Output of a DFT surrogate for materials that may not exist (not calculations)

formula & functional & remark & CBM of LaScO₃ relative to Sr₀.₅Pb₀.₅SnO₃ [eV] \\
\hline
Sr0.5Pb0.5SnO3/LaScO3 on La0.5Bi0.5InO3(001) & an ML model of a dielectric-dependent hybrid + SOC & this method failed a lab check & 2.46 \\